Surrogate-model predictions for possibly hypothetical materials (not simulated directly).

* Cs2RbTlF6 (Fm-3m), at 300 K: ML-r2SCAN meta-GGA κ$_L$ 0.6 W/mK